Output of a DFT surrogate for possibly hypothetical materials.

Mg on H's site in C26H36N2O6P2 in P-1 was studied in ML-r²SCAN with HSE06 band edges (remark: further charges may be stable), where its (0/1-) charge transition level above the VBM equals 3.86 eV.

Molybdenum-site iridium in molybdenum diselenide in No. 194 was studied in ML-r²SCAN+rVV10 with HSE06 band edges (remark: further charges may be stable), where its (0/1-) charge transition level above the VBM equals 0.74 eV.

Within ML-r²SCAN+rVV10 with HSE06 band edges, cadmium-site magnesium in Cs$_2$K$_2$CdSb$_2$ (cesium potassium cadmium antimonide) in No. 166 (remark: further charges may be stable) is found to have a (0/1-) charge transition level above the VBM of 1.53 eV.

Within ML-DD-RSH-CAM, silicon-site oxygen in SiTeS in No. 14 (remark: further charges may be stable) is found to have a (0/1-) charge transition level above the VBM of 1.72 eV.

Within ML-r²SCAN+rVV10 with HSE06 band edges, chlorine-site oxygen in beryllium chloride in No. 72 (remark: further charges may be stable) is found to have a (0/1-) charge transition level above the VBM of 2.65 eV.

Within ML-HSE06 hybrid DFT, the selenium vacancy in Ag$_2$GaBSe$_4$ in No. 82 (remark: further charges may be stable) is found to have a (0/1-) charge transition level above the VBM of 1.52 eV.

Within ML-HSE06 hybrid DFT, sulfur-site fluorine in strontium trisulfide in No. 113 (remark: further charges may be stable) is found to have a (0/1-) charge transition level above the VBM of 0.85 eV.

Ge on N's site in Ge2O(SiN2) in Pccn was studied in ML-r²SCAN with HSE06 band edges (remark: further charges may be stable), where its (0/1-) charge transition level above the VBM equals 1.32 eV.